Properties predicted by machine learning for known or invented materials (not calculations):

Calculations on Hf3MgS8 (P6/mmm) with ML-r²SCAN, quasi-harmonic to first order yield a r²SCAN orientation-averaged coefficient of linear thermal expansion at 300 K of 11 ppm/K.